Values estimated by a neural network for known or invented materials (not first-principles results)

When a Sᵢ center in Be₄SeS₃ [R3m] (at the chemical potential limit most favorable to the defect) is calculated with ML-r2SCAN+rVV10 with HSE06 band edges (remark: further charges may be stable), the defect formation energy at mid-gap is 3.84 eV.
When HoRhV [Pnma] is calculated with ML-r2SCAN meta-GGA, the G is 39.9 GPa.
When Sr₂Y₆Ag₂Rh [C2/m] is calculated with ML-r2SCAN+rVV10, the formation energy per atom is -0.22 eV per atom.
We ran ML-r2SCAN meta-GGA on LaCo₂Al₃ [Cmcm] and found that its plasma energy ħω_p is 2.21 eV.
When Lu₂MgZrS₆ [Pbca] is calculated with ML-r2SCAN, without spin-orbit coupling, averaged at 300 K, over all directions, the avg. m_h* is 0.99 mₑ.
When V₃C [P6₃22] is calculated with ML-r2SCAN meta-GGA, the estimated band gap is 0.00 eV.
We ran an ML model of a learned potential on Si₀.₆₂Sc₀.₂Ti₀.₁La₀.₀₈O₀.₉₉N₀.₅₈ glass and found that its ρ_mass is 3.36 g/cm3.
When ZrPd3Al2 [P4/mmm] is calculated with ML-r2SCAN meta-GGA, the formation energy per atom is -0.83 eV per atom.
We ran ML-HSE06 with spin–orbit coupling on GaAs0.875Sb0.125/In0.375Al0.4375Ga0.1875P on GaAs(001) (remark: this method failed a lab check) and found that its CBM of In₀.₃₇₅Al₀.₄₃₇₅Ga₀.₁₈₇₅P relative to GaAs₀.₈₇₅Sb₀.₁₂₅ is 0.15 eV.
When Cs₃YBi₂Se₆ [C2/m] is calculated with ML-HSE06 hybrid DFT, the high-frequency dielectric constant is 6.79.
When a Siᵢ center in TiSiO₄ [F4̄3m] (at the chemical potential limit most favorable to the defect) is calculated with ML-r2SCAN with HSE06 band edges (remark: further charges may be stable), the defect formation energy at mid-gap is 2.98 eV.
We ran ML-r2SCAN meta-GGA on Sr₂CuAlO₅ [Ima2] and found that its formation energy per atom is -2.52 eV per atom.